Actually the ML-estimated band gap of KNb₀.₉V₀.₁Cu₂S₄ is 2.28 electronvolts.
Quick answer: NaYS0.6Se1.4 has a room-temperature ML-estimated band gap of 3.01 electron volts.
ML-estimated band gap (BiAs3(PbO4)3): 3.28 eV
The ML-estimated band gap E_g of La₀.₅Lu₀.₅VO₄ is 3.25 electron volts at ambient temperature.